Estimates, from a fitted model

# ML-estimated volume per atom [Å³]; ML-estimated hardness H [GPa]; ML-estimated Debye characteristic temperature [K]
LiH3SC4O2N2 = 11.21, 1.82, 290
KY4H8ClO6 = 12.58, 3.19, 400
CoH7Hg3FS6 = 15.92, 1.10, 190
InFe2 = 14.52, 3.41, 310
Sr(DyH)2 = 22.4, 1.69, 230
SnCl4 = 31.7, 0.56, 130
ErI2 = 35.7, 1.02, 130
Er3P4Rb3Se16 = 28.8, 1.73, 160
CuH8SeO8 = 9.25, 1.85, 360
AlMn2Si (P63/mmc, #194) = 12.71, 7.5, 560
KFeBO3 = 13.34, 4.54, 410
Li3DySb2 = 21.1, 2.89, 300
Ba2C(NCl)2 = 23.3, 1.48, 190
LiH5Hg3Ru3OBr7 = 20.7, 1.21, 140
Na2HBrO (Pnma, #62) = 18.36, 0.83, 250
SrEu6H8C2O17 = 11.22, 5.3, 360